According to ML-r2SCAN, dicalcium diarsenate in Fd-3m has a stiffness matrix element C12 of 117 GPa.
According to ML-r2SCAN, Ga1 Nb1 Pd7 Ta4 W1 in Pm-3m has a stiffness matrix element C12 of 171 GPa.